Approximate values from a learned model for possibly hypothetical materials (not first-principles results):

ML-r2SCAN meta-GGA gives Cu3SeTe3V (R3m) a predicted slope of the minimum direct gap vs. ln(V/V0) of -0.12 eV.

ML-r2SCAN meta-GGA gives Ag4Ca6Si3Sr (C2/m) a bulk modulus B of 41 GPa.

ML-r2SCAN meta-GGA predicts that Sr14Ca2In7Ga49Ni8 (P-4m2) (remark: probably metallic, and in good metals electrons carry most of the heat) has a minimum lattice thermal conductivity of 0.681 W m⁻¹ K⁻¹.

ML-GW (G0W0@r²SCAN) predicts that BaCo2(PO4)2 (R-3) has a predicted smallest direct band-gap energy Eg,dir of 3.67 eV.

ML-r²SCAN + spin-orbit coupling predicts that C6H4N4O3Zn (P2_1/c) has a spin-orbit-induced spin splitting in the conduction band of 0.0 meV.

ML-r²SCAN+rVV10 shifted to the HSE06 gap predicts that Br3Tl (Pnma) has a real part of the complex refractive index at 589 nm of 2.66.

ML-r²SCAN + spin-orbit coupling gives CeCs2F2S2 (I4/mmm) a conduction band spin splitting parameter αc of 0.0000 eV Å.

ML-r2SCAN meta-GGA gives AlNi2Zn2 (C2/m) an elastic stiffness constant C11 of 234 GPa.